# A fitted model's guesses

La3Pt2CuIn3 in P-62m by ML-r2SCAN -> cohesive energy 4.68 eV per atom
GaSiBi in Imm2 by ML-r2SCAN+rVV10 -> cohesive energy 3.34 eV per atom